# Approximate values from a learned model for possibly hypothetical materials (not simulated directly)

Within ML-r2SCAN+U shifted to the HSE06 gap, HfLaNiSnO6 (P1, #1) is found to have a RI at 589 nm of 2.2.